Properties predicted by machine learning for materials that may not exist (not first-principles results)

[ML-B3LYP] TlLa3O6 [Cmc21, orthorhombic]: electronic permittivity = 4.2
[ML-r2SCAN+U and HSE06] CuBe2CrO4 [P-3m1, trigonal]: electronic permittivity = 4.5